Compound	Space group	Functional	Estimated bandgap energy [eV]
Tl2BeSiSe4	I-42m	ML-DFT-HSE06	1.2
BaGa2Te3S	Pca21, #29	ML-DFT-HSE06	2.1
RbBeAs	C2/m, #12	ML-DFT-HSE06	2.1
CaAg2Te2	Pnma, #62	ML-G0W0 with spin-orbit coupling	1.4